This document contains no calculations or measurements, only machine-learned estimates of what each named method would give. Some random noise has been added.

The entry for a pair of adjacent defects in BN (F-43m) comprising a vacancy left by a missing N atom and a single F atom replacing N records the ML-HSE06 pair binding energy (neutral charge states, negative if unbound) as 1.9 eV.
System: the C interstitial and interstitial Cr in adjacent positions in the wurtzite GaN lattice; functional: ML-HSE06; pair binding strength (energy by which the neutral pair lies below its separate neutral constituents): 3.5 eV.
Based on ML-HSE06, the binding energy (neutral pair relative to its separate neutral parts, positive if bound) for the Fe_Si substitutional defect paired with Sn occupying one Si site at nearest-neighbour distance in 3C-SiC is estimated at 0.3 eV.
We consider fluorite CaF2 with one Te atom in place of a host F atom sitting right next to an extra H atom between lattice sites, for which the ML-HSE06 pair dissociation energy (energy needed to split the neutral pair into isolated neutral defects) is 4.79 eV.
Evaluating the defect-defect binding energy for a defect pair in BAs with substitutional Ni on the B site next to an extra O atom between lattice sites (remark: all defects neutral) with ML-HSE06 gives 1.0 eV.
Result for the nearest-neighbour pair of one B atom adsorbed on the sheet and an extra Pt atom on the monolayer in monolayer MoS2 (remark: all defects neutral), ML-HSE06 level, pair binding energy: 2.3 eV.
With the ML-HSE06 functional, the pairing energy (isolated neutral defects minus neutral pair, positive if bound) for Nb occupying one Al site next to a single Si atom replacing O in LaAlO3 works out to 3.73 eV.
System: a pair of adjacent defects in cubic BN comprising a vacancy left by a missing N atom and P occupying one B site (remark: all defects neutral); functional: ML-HSE06; pairwise binding energy: about 3.6 eV.
In the ML-HSE06 description of the nearest-neighbour pair of interstitial vanadium and N substituting for O in bixbyite In2O3, the binding energy (separated minus paired, all defects neutral) is about 3.9 eV.
In the ML-HSE06 description of a single Ni atom replacing W and As on the W sublattice in adjacent positions in the monolayer WSe2 lattice, the neutral binding energy (referenced to the two isolated neutral defects, positive if pairing is favoured) is 0.96 eV.
[ML-HSE06] The neutral-pair binding energy (positive when the pair is more stable than its separate neutral parts) for As on the Y sublattice and substitutional Cl on the O site on neighbouring sites in bixbyite Y2O3 is about 1.1 eV.
For As occupying one Si site paired with the N-on-C substitution at nearest-neighbour distance in 3C-SiC, the binding energy (drop in energy from two distant neutral defects to one neutral pair) at the ML-HSE06 level of theory is 1.0 eV.
